ML estimates:

ML-r²SCAN predicts that a-Zn0.75Ge0.15W0.1Ox (remark: a learned potential made the glass) has a static dielectric constant of 12.8. ML-r²SCAN+rVV10 gives the interface between Cd(0001) and Ta2Si(112) (remark: this method failed a lab check) a work of separation of 2.15 J/m². ML-r²SCAN predicts that CuGaTiY (Pmma) has a formation energy of -0.37 eV per atom. ML-DD-RSH-CAM gives C on O's site in Ba3(PO4)2 (R-3m) (remark: further charges may be stable) a transition level above valence band (0/-1) of 5.70 eV. ML-r²SCAN predicts that YIr3Si2 (P6/mmm) has an estimated band gap of 0.00 eV. ML-r²SCAN gives a (100) slab of Be2CuO3 (Cmc21) a surface energy of 1.02 J/m². ML-r²SCAN predicts that Ba3Ga2Zn2 (C2/m) has a formation energy of -0.32 eV per atom. ML-r²SCAN and r²SCAN+rVV10 predicts that PS3Tl3 (R3m) has a static dielectric constant of 22.6.